According to ML-HSE06 on a learned potential's paths, Co vacancy migration in cubic MgZnCo4S8 (F-43m) (ion charge: 2, path: the easiest) has a migration energy of 1.6 eV.
At the ML-HSE06 on a learned potential's paths level, O vacancy migration in triclinic Si3ZrO8 (P1) (ion charge: -2, path: the easiest) shows a migration energy of 0.9 eV.
According to ML-HSE06 on a learned potential's paths, S migration by the interstitial mechanism in BaAu3GaS4 (C2/m) (path: the easiest) has a migration energy of 0.7 eV.
At the ML-r²SCAN on a learned potential's paths level, O interstitial migration in orthorhombic Ca2Cu3O5 (Cmmm) (ion charge: -2, path: the easiest) shows a migration energy of 1.3 eV.
According to ML-HSE06 on a learned potential's paths, Zn migration by the vacancy mechanism in CdZnTe2 (P-4m2) (charge: 2, path: the easiest) has a migration energy of 1.3 eV.
According to ML-HSE06 on a learned potential's paths, S interstitial migration in hexagonal Li8TiS6 (P63cm) (path: the easiest) has a migration energy of 0.7 eV.
According to ML-r²SCAN on a learned potential's paths, Pt interstitial migration in trigonal SrFePtO6 (P312) (ion charge: 2, path: the easiest) has a migration energy of 1.0 eV.
At the ML-HSE06 on a learned potential's paths level, Cu migration by the vacancy mechanism in Cu2InAlS4 (I-4) (charge: 1, path: the easiest) shows a migration energy of 1.0 eV.